TlAsO3 [Pbcm] was studied in ML-DD-RSH-CAM with spin-orbit coupling, where its estimated band gap equals 5.44 eV.
VP (10-10) (P63/mmc) on an AgBr (110) (Fm-3m) substrate, coincidence cell 2 was studied in ML-r²SCAN+rVV10 (remark: this method failed a lab check), where its interfacial work of separation equals 1.01 J/m2.
Within ML-r2SCAN, SrB2C2 [I4/mcm] (remark: without LO-TO splitting) is found to have an ω_max(Γ) of 1237 1/cm.
Ni2Si (001) (Pnma) on a WC (10-10) (P-6m2) substrate was studied in ML-r²SCAN+rVV10 (remark: this method failed a lab check), where its interfacial work of separation equals 4.23 J/m2.
amorphous Co57Ti24Zr19 oxide was studied in ML-r2SCAN (remark: a learned potential made the glass), where its low-frequency dielectric constant equals 19.6.
a TaN (100) contact to 1L-SnO was studied in ML-r²SCAN+rVV10 with HSE06 band edges (remark: this method failed a lab check), where its electron Schottky barrier equals 1.52 eV.
Within ML-r2SCAN, La8Si5ON14 [P3] is found to have a mh* of 2.48 m₀.
Within ML-HSE06, ZrAtH4N7 [I-4] is found to have an ε_inf of 4.19.
Within ML-r2SCAN, the Tl2Mo2O7 (110) surface [C2/c] is found to have an ionisation energy of 6.55 eV.
the La3Mg7In4 (001) surface [Immm] was studied in ML-r2SCAN, where its surface energy γ equals 0.89 J/m2.
AgInS2 (101) (I-42d) with a Pd (110) (Fm-3m) overlayer was studied in ML-r²SCAN+rVV10 with HSE06 band edges (remark: this method failed a lab check), where its electron Schottky barrier equals 0.41 eV.
Within ML-r²SCAN+rVV10 with HSE06 band edges, a CdF2 (110) (Fm-3m)/AlGaAs2 (100) (P-4m2) [zincblende (110)] heterostructure, coincidence cell 2 is found to have a valence-band edge of CdF2 above that of AlGaAs2 of -4.74 eV.
the Hf3NiSn2 (101) surface [Pnma] was studied in ML-r²SCAN+rVV10, where its electron work function equals 4.21 eV.
CsKY6O10 [C2/c] was studied in ML-r²SCAN+rVV10, where its estimated band gap equals 4.29 eV.
the PbMnO3 (100) surface [Amm2] was studied in ML-r2SCAN, where its surface energy γ equals 0.68 J/m2.
Within ML-r²SCAN+U, Ba3VCr6P12O43 [P63] is found to have a compression modulus of 85 GPa.
A single Ba ↔ Lu site swap in BaLu2S4 [Cmcm] (charge: 0) was studied in ML-r2SCAN, where its energy required to interchange two atoms on nearby lattice sites equals 2.49 eV.
amorphous Ga12As54S34 was studied in ML-r²SCAN+rVV10 (remark: a learned potential made the glass), where its gravimetric density equals 3.97 g/cm3.
Within ML-r2SCAN, a neutral nitrogen vacancy defect in Ta7VN12 [Pm] (N-rich limit) is found to have an E_form of 1.66 eV.
the NaNiSbO4 (110) surface [P4322] was studied in an ML model of the study of adsorption in HSE06 (starting from r²SCAN's structures), where its adsorption energy E_ads of CO calculated with the HSE06 hybrid functional equals -0.60 eV.
Within an ML model of a dielectric-dependent hybrid+SOC, the interface of NaTaO3 with NaSb0.5Ta0.5O3 (substrate: CaSnO3(001)) (remark: this method failed a lab check) is found to have a conduction-band edge of NaTa0.5Sb0.5O3 above that of NaTaO3 of 0.47 eV.
the PdGa/GaN (000-1) interface was studied in ML-r2SCAN, where its specific interfacial energy equals 1.64 J/m2.
I4/mmm Y2BiO2(001) on P63/mmc BN(0001) was studied in ML-r²SCAN+rVV10 (remark: this method failed a lab check), where its interfacial work of separation equals 0.45 J/m2.
Within ML-r²SCAN+U, BaFeSbO6 [P2/m] (remark: without LO-TO splitting) is found to have an ω_max(Γ) of 705 1/cm.
Fr2NbSCl5 [I4mm] was studied in ML-HSE06, where its ε_inf equals 3.18.
Within ML-r²SCAN+rVV10 with HSE06 band edges, a ZrSiS contact to 1L-GaS (remark: this method failed a lab check) is found to have an electron Schottky barrier of 1.28 eV.
Within ML-r2SCAN, Bi2Ca6O9 [P-3] is found to have a shear modulus of 38.8 GPa.
A scandium interstitial in CaSc3Be3PbN7 [P1] was studied in an ML model of the study of a defect (r²SCAN, against HSE06's band edges, with one trapped carrier's self-interaction removed) (remark: further charges may be stable), where its defect formation enthalpy at mid-gap EF under the growth conditions most favourable to the defect equals 4.97 eV.
Within ML-r²SCAN+rVV10 with HSE06 band edges, Rh(111) on In2O3(01−12) (corundum structure) is found to have an electron Schottky barrier of 0.12 eV.
amorphous 70.2ZnO-23.4SnO2-6.4Lu2O3 (mol%) was studied in ML-r²SCAN+rVV10 (remark: a learned potential made the glass), where its Young's modulus of elasticity equals 106 GPa.
Sn3Si3N8 [R-3m] was studied in ML-r2SCAN, where its r2SCAN electronic dielectric constant equals 5.92.
BaCa3S4 [P63/mmc] was studied in ML-r²SCAN+rVV10, where its compression modulus equals 58 GPa.